About these data: all values are estimated by a machine-learned model of the named method and are neither calculated nor measured. Some random noise has been added.

Next is the defect in silicon made by adding an extra Fe atom between lattice sites to a vacancy with three B on neighbouring lattice sites, where ML-estimated HSE06 puts the interstitial trapping energy (energy before capture minus energy after, neutral charge states throughout) at 2.7 eV.
If you need the interstitial trapping energy (energy before capture minus energy after, neutral charge states throughout) for the defect in silicon made by adding interstitial Ni to the BV cluster, ML-estimated HSE06 gives 3.76 eV.
What does ML-estimated HSE06 give for the neutral complex binding energy of a defect pair in SiGe, ordered as zinc blende (the real alloy is random) with the Fe_Si substitutional defect next to Nb occupying one Si site? 1.40 eV.
Based on ML-estimated HSE06, the capture energy (drop in energy on adding one neutral interstitial to the neutral cluster) for an extra Mn atom between lattice sites trapped by a single B3V defect in germanium is estimated at about 3.86 eV.
In the ML-estimated HSE06 description of a defect pair in SiGe (F-43m) with the Ge monovacancy next to C at a site normally held by Si (remark: all defects neutral), the pairwise binding energy is -0.3 eV.
The entry for Mo on a host lattice site as a nearest neighbour of Bi at a site normally held by Ge in Ge (Fd-3m) records the ML-estimated HSE06 neutral-pair binding energy (positive when the pair is more stable than its separate neutral parts) as 0.6 eV.
We consider a pair of adjacent defects in SiGe, ordered as zinc blende (the real alloy is random) comprising an interstitial Cu atom and an interstitial W atom, for which the ML-estimated HSE06 binding energy (neutral pair relative to its separate neutral parts, positive if bound) is about 0.56 eV.
System: Ni at an interstitial site directly beside O on the Ge sublattice in SiGe; functional: ML-estimated HSE06; pair dissociation energy (energy needed to split the neutral pair into isolated neutral defects): about 1.64 eV.
If ML-estimated HSE06 is used for a monovacancy with one N and two P substituted in its first shell in Ge, the resulting vacancy-dopant cluster binding energy (amount by which the neutral cluster lies below all its isolated neutral parts) is 4.34 eV.
Question: For a vacancy with one Bi and three Al on neighbouring lattice sites in Si, what is the full dissociation energy (cost of separating the cluster into a vacancy and individual dopants, all neutral) in ML-estimated HSE06? Answer: 5.5 eV.
[ML-estimated HSE06] The stepwise interstitial binding energy for one Ag atom in an interstitial position bound to the vacancy-centred AsV cluster in germanium (remark: all defects neutral) is 3.6 eV.
In ML-estimated HSE06, the total neutral-cluster binding energy associated with a vacancy whose nearest neighbours include one B and two Al in Si is about 2.8 eV.
